Source of all values: a machine-learned model estimating the named method's output, not calculations or measurements. Some random noise has been added.

In the ML-r2SCAN description of the Ag(111)/Ni2B(112) (CuAl2 structure) interface with an amount of Cl equivalent to 0.21 ML (remark: not checked against measurements), the interfacial work of separation (both surfaces relaxed, impurity retained by the one that binds it more strongly) is 1.0 J/m².
In the case of the Ni(001)/β-YF3-type YF3(111) interface after the addition of 8.4 atoms/nm² of Mg (remark: this method failed a lab check: a work of adhesion's change between two substrates), the separation energy per unit area (after relaxation, impurity kept on the side that minimizes the energy) from ML-r2SCAN+rVV10 is about 0.92 J/m².
Turning to the interface between Sn(100) and rock salt-type NbC(001) containing an amount of C equivalent to 0.58 ML (remark: this method has passed no lab check, and failed one on pairs that react), the ML-r2SCAN+rVV10 impurity-modified work of separation amounts to 1.6 J/m2.
The ML-r2SCAN functional places the work of separation after relaxation for a film of Ru(0001) on PdCoO2(01-12) (delafossite structure) with Cr at a dose of 7.3e14 cm^-2 at the interface (remark: not checked against measurements) at 2.89 J/m².
The table lists the ML-r2SCAN work of separation (relaxed, with the impurity staying on whichever surface gives the lower energy) for the Co(0001)/orthorhombic perovskite-type LaScO3(100) interface after the addition of P impurities at 4.4e14 cm⁻² (remark: not checked against measurements) as 0.66 J/m2.
Our ML-r2SCAN+rVV10 estimate of the separation energy per unit area (after relaxation, impurity kept on the side that minimizes the energy) for the Bi(0001)/ζ-Fe2N-type Mo2C(111) stack with C impurities at 5.4e14 cm⁻² between the layers (remark: this method has passed no lab check, and failed one on pairs that react) is 1.1 J/m2.
For the interface between Ta(110) and C-ended antiperovskite-type Ti3AlC(111) containing H at a dose of 3.9e14 cm^-2 (remark: this method has passed no lab check, and failed one on pairs that react), the ML-r2SCAN+rVV10 relaxed interfacial work of separation is 4.82 J/m².
